These calculated values have been blurred a little, so none is exact.

Q: What is the approximate DFT (r2SCAN) energy change on moving the impurity from bulk silicon to the interface for substitutional N on the Si site at the GaP/Si(001) interface (1.69·10¹⁴ at./cm²) (remark: another sort of site lies lower)? A: about -0.6 eV.
[approximate hybrid DFT (HSE06)] The impurity segregation energy (interface minus bulk GaAs) for Al- or Ga-site Mg at the Al$_{0.5}$Ga$_{0.5}$As-on-GaAs(001) interface (1.56·10¹⁴ at./cm²) is 0.0 eV.
If approximate DFT (r2SCAN) is used for Be in place of Ge or Si at the interface of Si0.5Ge0.5 on Si(110) (0.6×10¹⁴ per cm²) (remark: the alloy is an ordered stand-in), the resulting impurity segregation energy (interface minus bulk Si$_{0.5}$Ge$_{0.5}$) is about 0.1 eV.
This section concerns Ga- or In-site Ge at the In$_{0.5}$Ga$_{0.5}$As-on-InP(001) interface (1.43·10¹⁴ at./cm²), whose impurity segregation energy (interface minus bulk InP) in approximate DFT (r2SCAN) is -0.10 eV.
The approximate DFT (r2SCAN) functional places the energy change on moving the impurity from bulk germanium to the interface for the O interstitial at the interface between the Ge layer and the underlying Si$_{0.25}$Ge$_{0.75}$(001) (1.59·10¹⁴ at./cm²) (remark: the alloy is an ordered stand-in) at -1.82 eV.
With approximate hybrid DFT (HSE06), the energy change on moving the impurity from bulk silicon to the interface for interstitial oxygen at the interface of germanium grown on (110)-oriented silicon (1.59·10¹⁴ at./cm²) is about 0.00 eV.
The approximate hybrid DFT (HSE06) result for the energy change on moving the impurity from bulk germanium to the interface of substitutional S on the Ge site at the GaAs/Ge(110) interface (1.46·10¹⁴ at./cm²) (remark: another sort of site lies lower) is -0.5 eV.
The approximate DFT (r2SCAN) prediction for the impurity segregation energy (interface minus bulk GaSb) of InAs on (001) GaSb with Mg substitution for Ga at the interface (1.33·10¹⁴ at./cm²) is about 0.0 eV.
Question: For Al- or Ga-site B at the AlN-on-GaN(0001) interface (2.85·10¹⁴ at./cm²), what is the impurity segregation energy (interface minus bulk AlN) in approximate DFT (r2SCAN)? Answer: about -0.18 eV.
Density functional theory with approximate DFT (r2SCAN) puts the impurity segregation energy (interface minus bulk Al$_{0.5}$Ga$_{0.5}$As) for Mg in place of Al or Ga at the interface of Al0.5Ga0.5As on GaAs(001) (1.56×10¹⁴ per cm²) at about 0.0 eV.
If approximate hybrid DFT (HSE06) is used for Ga- or In-site Zn at the In$_{0.25}$Ga$_{0.75}$N-on-GaN(0001) interface (2.85·10¹⁴ at./cm²), the resulting impurity segregation energy (interface minus bulk In$_{0.25}$Ga$_{0.75}$N) is about 0.0 eV.
Entry for N substituting for Ge or Si at the Ge/Si(110) heterointerface (1.59·10¹⁴ at./cm²) (remark: another sort of site lies lower): approximate DFT (r2SCAN) energy change on moving the impurity from bulk germanium to the interface = about -0.58 eV.
In this work, the energy change on moving the impurity from bulk germanium to the interface for Ga substituting for Ge or Si at the Ge/Si(111) heterointerface (1.95·10¹⁴ at./cm²) at the approximate hybrid DFT (HSE06) level is 0.03 eV.
In this work, the impurity segregation energy (interface minus bulk GaAs) for Al- or Ga-site Mn at the Al$_{0.25}$Ga$_{0.75}$As-on-GaAs(001) interface (1.56·10¹⁴ at./cm²) at the approximate DFT (r2SCAN) level is about 0.05 eV.
Within the approximate DFT (r2SCAN) approximation, the impurity segregation energy (interface minus bulk Si$_{0.5}$Ge$_{0.5}$) for the Si$_{0.5}$Ge$_{0.5}$/Si(110) heterojunction with Se on an interfacial Ge or Si site (0.6·10¹⁴ at./cm²) (remark: the alloy is an ordered stand-in) takes the value 0.0 eV.
[approximate DFT (r2SCAN)] The energy change on moving the impurity from bulk germanium to the interface for substitutional Be on the Ge site at the GaAs/Ge(001) interface (1.55·10¹⁴ at./cm²) is about -0.53 eV.
We consider the F interstitial at the interface between Si$_{0.5}$Ge$_{0.5}$ and the Si(110) substrate (1.19·10¹⁴ at./cm²) (remark: the alloy is an ordered stand-in), for which the approximate hybrid DFT (HSE06) impurity segregation energy (interface minus bulk Si$_{0.5}$Ge$_{0.5}$) is about 0.06 eV.
Our approximate DFT (r2SCAN) estimate of the impurity segregation energy (interface minus bulk Al$_{0.25}$Ga$_{0.75}$As) for Al$_{0.25}$Ga$_{0.75}$As on (001) GaAs with C substitution for As at the interface (1.56·10¹⁴ at./cm²) is -0.1 eV.
